Surrogate-model predictions

We ran ML-r2SCAN on interstitial Au diffusion in LiTaO3 (space group R3c) (rhombohedral, charge +2) and found that its rate-limiting migration barrier is 1.61 eV.